Estimates, from a fitted model

Columns: ML-estimated elastic constant C11 [gigapascals]; ML-estimated characteristic Debye temperature [K]; ML-estimated thermal conductivity [W/(cm K)]; ML-estimated Young's modulus [GPa]; ML-estimated bulk modulus [GPa]
W3Sb4.22Te2.78, 127 210 0.0260 100 77
Al3Fe, 227 570 0.069 190 110
Ce0.08Gd0.92, 63 170 0.054 52 36
Br3INi, 36.8 140 0.0106 24 17
Ti0.8V0.2, 142 290 0.140 90 110
FINi, 91 200 0.0361 41 28
BaCl0.85Br0.15F, 74 240 0.0155 51 45
Sn0.6Pb0.4, 61 140 0.215 43 45
Cs0.8O1.87Rb0.2, 28.9 140 0.0077 17 19
Cl2CsRb, 36.9 160 0.0092 22 17
Ca2Er3Pd4, 102 200 0.324 66 74
MgMn, 86 360 0.174 90 58
Cs3CuF5, 40.4 180 0.0090 27 26
Cs3F12KSn3Zn, 52 200 0.0055 32 25
V0.08Ni0.92, 280 450 0.355 230 200
SnTi, 165 320 0.0442 140 100
Na1.98Li0.02O, 107 500 0.073 76 54
Pr0.46Lu0.54, 66 160 0.109 51 39
Mn0.25Fe0.75AlCu2, 171 370 0.200 150 130
Ag0.97Au0.03, 128 220 3.61 90 110
K5WBr3Cl6, 25.4 160 0.0076 19 15
V0.7Cr0.3, 286 430 0.400 140 190
Zn0.3Mn2.7Al2Si3O12, 308 710 0.0362 230 180
Si1.94Ge0.06, 156 600 0.485 150 90